# Estimates from a network trained on simulations for real and hypothetical materials

Within ML-r²SCAN, Hf4Ga9Ni4Pd3 in I4/mmm is found to have a predicted band gap with spin-orbit coupling of 0.00 eV.
Within ML-r2SCAN+rVV10, AuBaGeSe3 in P21/m is found to have a lowest plasma frequency of 0.88 eV.
Within ML-r2SCAN+rVV10 shifted to the HSE06 gap, ZrSc2S5 in Cmcm is found to have a direct absorption at 589 nm of 0.0 per μm.
Sn(In) in In2S3 in R-3c (in the growth that favours it most) was studied in ML-r2SCAN with HSE06 band edges (remark: further charges may be stable), where its formation energy with Fermi level at valence band top (charge +1) equals -1.29 eV.